Machine-learning estimates, not calculations

Compound & Theory & Remark & Result \\
\hline
Al(111) on Nb2C(01−11) (anti-CdI2 structure) & ML-r2SCAN+rVV10 & this method has passed no lab check, and failed one on pairs that react & work of interfacial separation per unit area 3.07 J/m^2 \\
film of bcc Li (110) on orthorhombic SrN$_6$ (011) & ML-r2SCAN+rVV10 & this method failed a lab check: work of separation & interface separation energy 0.74 J/m^2 \\
film of tetragonal FePt (100) on tetragonal Hf$_3$Te$_2$ (001) & ML-r2SCAN+rVV10 & - & interface separation energy 1.35 J/m^2 \\
film of Chevrel-phase Mo$_3$Te$_4$ (10$\bar{1}$1) on WC-type MoP (10$\bar{1}$0) & ML-r2SCAN+rVV10 & - & interface separation energy 0.82 J/m^2 \\
P-4m2 Ga2AsP(112) [zincblende (110)] on Fm-3m KH(110) & ML-r2SCAN+rVV10 & - & interface separation energy 1.26 J/m^2 \\
film of hexagonal Be (0001) on B2 VTc (100) & ML-r2SCAN+rVV10 & - & interface separation energy 4.42 J/m^2 \\
P63/mmc Ti2GaN(0001) on Fd-3m HfW2(110) & ML-r2SCAN+rVV10 & - & interface separation energy 4.5 J/m^2 \\
film of α-Ta (110) on orthorhombic BaCl$_2$ (001) & ML-r2SCAN+rVV10 & this method failed a lab check: work of separation & interface separation energy 0.69 J/m^2 \\
film of tetragonal CuAu (101) on tetragonal BaO$_2$ (001) & ML-r2SCAN+rVV10 & this method failed a lab check: work of separation & interface separation energy 0.76 J/m^2 \\
Ta-terminated aluminium diboride-type TaB$_2$ (0001) with a Rh (001) overlayer & ML-r2SCAN+rVV10 & this method has passed no lab check, and failed one on pairs that react & work of interfacial separation per unit area 6.74 J/m^2 \\
film of orthorhombic BaAg$_2$ (011) on orthorhombic YGe (111) & ML-r2SCAN+rVV10 & - & interface separation energy 1.14 J/m^2 \\
Fddd TiGe2(001) on P213 CoSi(100) & ML-r2SCAN+rVV10 & - & interface separation energy 2.82 J/m^2 \\